{"formula": "BaWO4(001) covered by Cu3Au(111)", "xc": "ML-r2SCAN+rVV10", "remark": "this method failed a lab check", "work of separation [J/m²]": 0.5}